According to ML-r²SCAN, MnCu7 in Fm-3m has a largest sphere-integrated spin magnetic moment of 3.94 μB. At the ML-r2SCAN+U+rVV10 level, F₁₂FeTl₃ in No. 176 shows a largest sphere-integrated spin magnetic moment of 4.06 μB. According to ML-r²SCAN, the Os-Ni-Cu compound OsNi₃Cu₄ in No. 12 has a largest sphere-integrated spin magnetic moment of 0.52 μB. At the ML-r²SCAN level, calcium bismuth uranium selenide (Ca₃BiU₄Se₁₄) in No. 166 shows a largest sphere-integrated spin magnetic moment of 1.89 μB. According to ML-r2SCAN+U, copper zinc gallium fluoride (CuZnGaF₆) in No. 163 has a largest sphere-integrated spin magnetic moment of 0.78 μB. At the ML-r²SCAN level, iron nickel gold carbide (FeNi₂AuC) in No. 123 shows a largest sphere-integrated spin magnetic moment of 2.50 μB. According to ML-r²SCAN, the Sr-Pd-Cu-Sn compound SrPd₄CuSn₂ in No. 166 has a largest sphere-integrated spin magnetic moment of 0.34 μB. According to ML-r2SCAN+U, PbMnZrO6 in P-31c has a largest sphere-integrated spin magnetic moment of 2.59 μB. According to ML-r2SCAN+U, lithium chromium fluoride (LiCr₃F₁₁) in No. 15 has a largest sphere-integrated spin magnetic moment of 2.25 μB. According to ML-r²SCAN, the Mg-Mo-Pd compound MgMoPd₆ in No. 123 has a largest sphere-integrated spin magnetic moment of 0.76 μB. According to ML-r²SCAN, the Pt-Co-Ir compound Pt₄Co₂Ir in No. 166 has a largest sphere-integrated spin magnetic moment of 2.24 μB. According to ML-r2SCAN+U, Ba₆LiMn₇O₃₂Sn₆ in No. 5 has a largest sphere-integrated spin magnetic moment of 2.78 μB. According to ML-r2SCAN+U, FeO₈PbV₂Zn in No. 2 has a largest sphere-integrated spin magnetic moment of 3.53 μB. At the ML-r²SCAN level, cobalt ruthenium selenide (CoRuSe₄) in No. 14 shows a largest sphere-integrated spin magnetic moment of 1.40 μB. According to ML-r²SCAN, the Ta-Co-Ga compound Ta₂CoGa₂ in No. 12 has a largest sphere-integrated spin magnetic moment of 1.03 μB. At the ML-r2SCAN+U level, ruthenium vanadium fluoride (RuVF₄) in No. 15 shows a largest sphere-integrated spin magnetic moment of 2.08 μB. According to ML-r²SCAN, copper nickel selenide (CuNiSe₂) in No. 2 has a largest sphere-integrated spin magnetic moment of 0.72 μB. At the ML-r2SCAN+U level, Ba₂MnO₈V₂ in No. 2 shows a largest sphere-integrated spin magnetic moment of 4.19 μB. At the ML-r²SCAN level, the Y-Ta-Co-Ni compound Y₂Ta₂Co₃Ni in No. 174 shows a largest sphere-integrated spin magnetic moment of 0.99 μB. According to ML-r²SCAN, Ba4RuO6 in R-3c has a largest sphere-integrated spin magnetic moment of 1.18 μB. According to ML-r²SCAN, Au₁₈Ir₆La₃Pt₂STh₆ in No. 14 has a largest sphere-integrated spin magnetic moment of 0.26 μB. At the ML-r2SCAN+U level, cobalt bismuth fluoride (CoBiF₆) in No. 148 shows a largest sphere-integrated spin magnetic moment of 3.03 μB. At the ML-r2SCAN+rVV10 level, S₂Sb₄V₃ in No. 187 shows a largest sphere-integrated spin magnetic moment of 1.18 μB. According to ML-r²SCAN, the La-Ni-Pb compound LaNiPb in No. 189 has a largest sphere-integrated spin magnetic moment of 0.28 μB.